# Neural-network predictions

With ML-r²SCAN, we obtain for Ni4GeSi (P21/m) a Drude plasma frequency of 4.02 eV.

With ML-r²SCAN+rVV10, we obtain for Hf0.52Sr0.32Al0.16O0.938N0.441 glass (remark: a learned potential made the glass) a ΔEf of -2.84 eV/atom.

With ML-HSE06, we obtain for the O_Cl defect in monoclinic AlICl6 (P21) (remark: further charges may be stable) a (+/0) charge transition level above the VBM of 0.74 eV.

With ML-r²SCAN+rVV10 with HSE06 band edges, we obtain for Pm-3n Mo3Ga(111) on top of P63mc CdS(0001)A (remark: this method failed a lab check) a ΦBn of 0.18 eV.

Calculations on rhombohedral Sc3MgIr4 (R-3m) with ML-PBEsol yield a shear modulus G of 84 GPa.

With an ML model of the study of adsorption in HSE06 (starting from r²SCAN's structures), we obtain for a (0001)-oriented hexagonal Pt2NiSb surface (P63/mmc) an E_ads of H2O (HSE06) of -0.29 eV.

Calculations on Cr in Ta at 450 K with ML-r²SCAN yield a free energy change per solute atom on segregation from the bulk to grain boundaries of -0.63 eV.

Calculations on Ga12Si9Te60S19 glass with ML-r²SCAN+D3 (remark: a learned potential made the glass) yield a formation energy E_f of -0.19 eV/atom.